1. BaCa2MgSi2O8 [P-3, trigonal], S_O defect: ML-HSE06 (remark: further charges may be stable) transition level above valence band (+1/0) 1.2 eV
2. Hg3O(SO4)2 [P2_1/m, monoclinic], O_i defect: ML-HSE06 (remark: further charges may be stable) transition level above valence band (+1/0) 0.8 eV
3. KNaPdTe2 (potassium sodium palladium telluride) [Cmc2_1], Sm incorporated on the Pd sublattice: ML-r2SCAN with HSE06 band edges (remark: further charges may be stable; 4f levels left out) transition level above valence band (+1/0) 1.0 eV
4. AlNbO3 [P-6m2], interstitial H: ML-DD-RSH-CAM (remark: further charges may be stable) transition level above valence band (+1/0) 1.8 eV
5. Mg3Se2S [Cc, monoclinic], F_Se defect: ML-HSE06 (remark: further charges may be stable) transition level above valence band (+1/0) 3.2 eV
6. IGZO [Cmcm, orthorhombic], Sn_In defect: ML-HSE06 (remark: further charges may be stable) transition level above valence band (+1/0) 2.7 eV
7. Cd2BeS3 [Immm, orthorhombic], H_i defect: ML-r2SCAN with HSE06 band edges (remark: further charges may be stable) transition level above valence band (+1/0) 1.8 eV
8. CuGa3As2Te2 [P-4m2, tetragonal], Mg_Ga defect: ML-DD-RSH-CAM (remark: further charges may be stable) transition level above valence band (+1/0) 0.0 eV